Machine-learning estimates, not calculations

Compound, Method, W_sep [J m-2]
CuAu-I-type MnPt(110) covered by body-centered cubic Ta(100), ML-predicted r²SCAN+rVV10, 4.16